Q: What does ML-DFT (r2SCAN) give for LiV7O12 (P21/c)?
A: The elastic shear modulus is 86 GPa.